Estimates, from a fitted model

BaAl2S4; ML-estimated bulk modulus; 36.8 GPa